Estimates for ideal, clean interfaces

| Formula | Method | Remark | Interfacial work of separation [J/m^2] |
|---|---|---|---|
| Fm-3m LaMg3(110) on Fm-3m LiCl(100) | estimated r2SCAN+rVV10 | this method failed a lab check: work of separation | 0.3 |